* ordered AgAl0.5Ga0.5Te2 (#82), vacant Te site (Va_Te), at the defect's most favorable μ limit: ML-r2SCAN+rVV10 with HSE06 band edges (remark: further charges may be stable) defect formation energy with EF halfway between the VBM and CBM 2.2 eV